Output of a DFT surrogate for known or invented materials (not first-principles results):

ML-r²SCAN+rVV10 with HSE06 band edges gives Ir (001) on top of AlN (10−10) an electron Schottky barrier of 3.44 eV.
ML-DFT-r2SCAN predicts that the (1 1 -3) facet of PtTi4S8 (space group C2/m, monoclinic) has a workfunction of 5.37 eV.
ML-r²SCAN+rVV10 gives amorphous Si81H19 at 2.140 g/cm³ (remark: a learned potential made the glass) a formation energy of 0.24 eV per atom.
ML-DD-RSH-CAM predicts that Er on Cd's site in MgCdTe2 (space group I-42d) (remark: further charges may be stable; 4f levels left out) has a (+/0) defect level above the top of the valence band of 2.78 eV.
ML-DFT-r2SCAN gives the (0 0 1) facet of Ta3GaGe4As (space group C2, monoclinic) a workfunction of 4.41 eV.
ML-r²SCAN with HSE06 band edges predicts that Tm_{Mo} in Tm2Mo2O9 (space group P-1, triclinic) (growth conditions most conducive to defect formation) (remark: further charges may be stable) has an E_form (EF at midgap) of 4.95 eV.
ML-r²SCAN+rVV10 with HSE06 band edges predicts that the single-layer MoSi2N4/TiC (100) interface (remark: this method failed a lab check) has an electron Schottky barrier of 0.77 eV.
ML-DFT-r2SCAN gives HfZrAl (space group P63/mmc, hexagonal) an ωp of 4.35 eV.